1. Ir$_{10}$Be$_3$Ga$_7$ (space group P4mm, #99): ML-r2SCAN bulk modulus B 251 GPa
2. TiO(SeO$_4$) (space group C2/c, #15): ML-r2SCAN+U (remark: without LO-TO splitting) ω$_{max}$(Γ) 993 1/cm
3. Ba$_3$MgO$_4$ (space group Cmmm, #65), (130)-oriented surface, from the bulk band edges: ML-r2SCAN E$_{vac}$ − E$_{VBM}$ 2.96 eV
4. Ba$_2$SrO$_3$ (space group Fddd, #70), (101)-oriented surface: ML-r2SCAN E$_{vac}$ − E$_{VBM}$ 3.25 eV
5. a-Co$_{87}$Al$_9$B$_4$ (at.%): ML-r2SCAN (remark: a learned potential made the glass) formation energy 0.04 eV per atom
6. Li$_2$Ca$_3$N$_6$ (space group Pmma, #51), (011)-oriented surface: an ML model of the study of adsorption in HSE06+D4 (starting from r2SCAN's structures) energy of adsorption of sulfur from D4-corrected HSE06 -1.73 eV
7. CuZnBr6 (space group P42/nmc): ML-HSE06 predicted E$_{gap}$ 0.23 eV
8. Y$_4$Zr$_3$O$_{12}$ (space group P1, #1): ML-HSE06 predicted E$_{gap}$ 5.82 eV
9. LaN (space group R3m, #160), (11$\bar{2}$0)-oriented surface: ML-r2SCAN E$_{vac}$ − E$_{VBM}$ 2.34 eV
10. non-crystalline SnO$_2$–Ga$_2$O$_3$–ZnO (65.4 mol% SnO$_2$, 25.8 mol% Ga$_2$O$_3$, 8.8 mol% ZnO): ML-r2SCAN (remark: a learned potential made the glass) static dielectric constant ε$_0$ 13.6
11. non-crystalline Y$_2$O$_3$–Al$_2$O$_3$–SiO$_2$–TiO$_2$ (55.4 mol% Y$_2$O$_3$, 23.2 mol% Al$_2$O$_3$, 12.5 mol% SiO$_2$, 8.9 mol% TiO$_2$): ML-r2SCAN (remark: a learned potential made the glass) predicted energy gap including band tails 3.76 eV
12. Mg3Sb2Mo19S25 (space group P21/m): ML-r2SCAN E$_f$ -0.85 eV per atom
13. K$_2$(SeH)Br (space group P2$_1$/m, #11): ML-r2SCAN+rVV10 bulk modulus B 14.6 GPa
14. Zr$_6$CoGe$_2$ (space group P$\bar{6}$2m, #189): ML-r2SCAN bulk modulus B 123 GPa
15. Cs3InSb2 (space group C2/m): ML-r2SCAN (remark: without LO-TO splitting) ω$_{max}$(Γ) 177 1/cm
16. Pmc21 AlInN2(010) [wurtzite (10-10)] on Cmcm AgCuS(010): ML-r2SCAN+rVV10 with HSE06 band edges ΔE$_v$ (AlInN$_2$ relative to AgCuS) -1.38 eV
17. YPdIn (space group P$\bar{6}$2m, #189): ML-r2SCAN+rVV10 predicted E$_{gap}$ 0.00 eV
18. amorphous S91Ge9 oxynitride with 19% N: ML-r2SCAN+rVV10 (remark: a learned potential made the glass) dens. 3.06 g/cc
19. P-6m2 GaSe(0001) on I-42d CdGeAs2(110): ML-r2SCAN+rVV10 (remark: this method failed a lab check) work per unit area to separate the interface into two free surfaces 0.22 J m⁻²
20. Cr(110) on MgTiO3(0001) (ilmenite structure): ML-r2SCAN+rVV10 (remark: this method failed a lab check) reversible work per unit area to separate the interface into two free surfaces 1.31 J m⁻²
21. Ba$_2$BiO$_2$(AsO$_4$) (space group Cmc2$_1$, #36), Va$_{As}$ defect, defect formation energy minimized over growth conditions: ML-r2SCAN with HSE06 band edges (remark: further charges may be stable) midgap formation energy 3.44 eV
22. LiVCl3 (space group C2/m): ML-r2SCAN+U predicted E$_{gap}$ 3.27 eV
23. TmBi$_2$O$_4$Cl (space group P4/mmm, #123), (101)-oriented surface, from the bulk band edges: ML-r2SCAN (remark: 4f levels left out) E$_{vac}$ − E$_{VBM}$ 5.85 eV
24. CuAl$_2$O (space group P$\bar{4}$m2, #115), (201)-oriented surface: ML-r2SCAN surface energy σ 0.81 J m⁻²